Estimated by a model fitted to DFT

monoclinic HfO2 [P21/c], Li on Hf's site next to Mg on Hf's site; ML-HSE06; Eb (> 0 is attractive) for Li_Hf^{0} + Mg_Hf^{0} -> (Li_Hf–Mg_Hf)^{0} 1.12 eV